# Estimates from a network trained on simulations for materials that may not exist (not first-principles results)

With ML-DFT (r2SCAN), we obtain for CaLaScGeO6 in P21/c an electron band mass of 1.68 m_e.